Estimates for ideal, clean interfaces

ScGe2(021) [Cmcm] grown on HfRu(110) [Pm-3m] by ML-r²SCAN+rVV10 => work of separation 3.2 J m-2
SrMg(110) [Pm-3m] grown on Cu3TaSe4(110) [P-43m] by ML-r²SCAN+rVV10 (remark: this method failed a lab check: work of separation) => work of separation 1.5 J m-2
Ta3AlC2(0001) [P63/mmc] grown on K3Bi(0001) [P63/mmc] by ML-r²SCAN+rVV10 (remark: this method failed a lab check: work of separation) => work of separation 0.9 J m-2
NiSb(10-10) [P63/mmc] grown on AgGaS2(110) [I-42d] by ML-r²SCAN+rVV10 (remark: this method failed a lab check: work of separation) => work of separation 0.8 J m-2
YSe(100) [Fm-3m] grown on Sr3Sn2O7(100) [Cmcm] by ML-r²SCAN+rVV10 (remark: this method failed a lab check: work of separation) => work of separation 1.7 J m-2
Fm-3m Au(111) on P-6m2 ZrTe(10-11) by ML-r²SCAN+rVV10 => work of separation 2.4 J m-2
Pm-3m TlBr(110) on P213 ZrOS(100) by ML-r²SCAN+rVV10 => work of separation 1.2 J m-2
FeSn(0001) [P6/mmm] grown on MgBe2N2(0001) [P-3m1] by ML-r²SCAN+rVV10 (remark: this method failed a lab check: work of separation) => work of separation 1.1 J m-2
YIr2(100) [Fd-3m] grown on Os(0001) [P63/mmc] by ML-r²SCAN+rVV10 => work of separation 4.4 J m-2
Ti4O5(100) [I4/m] grown on CaS(100) [Fm-3m] by ML-r²SCAN+rVV10 (remark: this method failed a lab check: work of separation) => work of separation 1 J m-2
AuSn4(001) [Ccce] grown on In(101) [I4/mmm] by ML-r²SCAN+rVV10 => work of separation 1 J m-2
TaIr3(111) [Pm-3m] grown on Cu(100) [Fm-3m] by ML-r²SCAN+rVV10 => work of separation 4 J m-2